Estimated by a model fitted to DFT

film of monoclinic arsenic telluride (100) on monoclinic neodymium phosphate (010) / estimated r2SCAN+rVV10 / work of separation per unit area 0.2 J/m²
film of cubic ZrRu (111) on cubic dititanium carbide (111) / estimated r2SCAN+rVV10 / work of separation per unit area 4.62 J/m²
film of Chevrel-phase Mo$_{3}$Te$_{4}$ (01$\bar{1}$2) on tetragonal lanthanum oxytelluride (101) / estimated r2SCAN+rVV10 (remark: this method failed a lab check: work of separation) / work of separation per unit area 0.46 J/m²
P4/mmm FePt(001) on F-43m BP(110) / estimated r2SCAN+rVV10 (remark: this method failed a lab check: work of separation) / work of separation per unit area 4.3 J/m²
wurtzite-structured gallium nitride (11$\bar{2}$0)–ruthenium aluminide (110) interface / estimated r2SCAN+rVV10 (remark: this method failed its lab check) / interface separation energy 2.36 J/m²
film of cubic Laves phase YPt$_{2}$ (110) on cubic silver oxide (110) / estimated r2SCAN+rVV10 (remark: this method failed a lab check: work of separation) / work of separation per unit area 3.97 J/m²
film of β-Ta$_{2}$N (0001) on cubic TiIr$_{3}$ (100) / estimated r2SCAN+rVV10 / work of separation per unit area 7.18 J/m²
film of monoclinic gadolinium niobate (110) on orthorhombic ScAlN$_{2}$ (100) [wurtzite (11-20)] / estimated r2SCAN+rVV10 / work of separation per unit area 1.63 J/m²
film of orthorhombic palladium monogermanide (111) on cubic LaPb$_{3}$ (110) / estimated r2SCAN+rVV10 / work of separation per unit area 1.98 J/m²
P6/mmm YSi2(10-11) on R-3m RbNdSe2(0001) / estimated r2SCAN+rVV10 (remark: this method failed a lab check: work of separation) / work of separation per unit area 0.26 J/m²
titanium dioxide (001) (brookite type)–cobalt (0001) interface / estimated r2SCAN+rVV10 (remark: this method failed a lab check: a work of adhesion's change between two substrates) / interface separation energy 1.56 J/m²
film of cubic SrHg (100) on face-centered cubic nickel (111) / estimated r2SCAN+rVV10 / work of separation per unit area 2.51 J/m²
film of orthorhombic bismuth niobate (010) on tetragonal silver gallium sulfide (103) / estimated r2SCAN+rVV10 / work of separation per unit area 0.35 J/m²
film of tetragonal Cu$_{2}$ZnSiTe$_{4}$ (001) on half-Heusler TmNiSb (100) / estimated r2SCAN+rVV10 / work of separation per unit area 1.6 J/m²
film of rhombohedral MgPdF$_{6}$ (0001) on trigonal silica (10$\bar{1}$0) / estimated r2SCAN+rVV10 / work of separation per unit area 1.31 J/m²
film of cubic lithium sulfide (110) on orthorhombic molybdenum trioxide (100) / estimated r2SCAN+rVV10 / work of separation per unit area 0.59 J/m²